Estimates for ideal, clean interfaces

## PdCoO₂(01-12)/LiTl(110) stack
estimated r2SCAN+rVV10 results
interfacial work of separation: 2.19 J m-2

## FeB(210)/Ru₂Si(001) stack
estimated r2SCAN+rVV10 results
interfacial work of separation: 3.67 J m-2

## PrB₆(111)/CaI₂(0001) stack
estimated r2SCAN+rVV10 results
remark: this method failed a lab check: work of separation
interfacial work of separation: 0.24 J m-2

## Mo(110)/LaPO₄(001)
estimated r2SCAN+rVV10 results
remark: this method failed a lab check: a work of adhesion's change between two substrates
interfacial work of separation: 1.1 J m-2

## Zr₂Si(101)/Mg(0001) stack
estimated r2SCAN+rVV10 results
interfacial work of separation: 1.91 J m-2

## Co₂MnSi(211)/Au(100) stack
estimated r2SCAN+rVV10 results
interfacial work of separation: 2.98 J m-2

## P63/mmc LaSeF(0001) on R-3 ZnGeO3(0001)
estimated r2SCAN+rVV10 results
interfacial work of separation: 1.08 J m-2

## Na(110) on Ta2C(0001) (anti-CdI2 structure)
estimated r2SCAN+rVV10 results
remark: this method has passed no lab check, and failed one on pairs that react
interfacial work of separation: 1.43 J m-2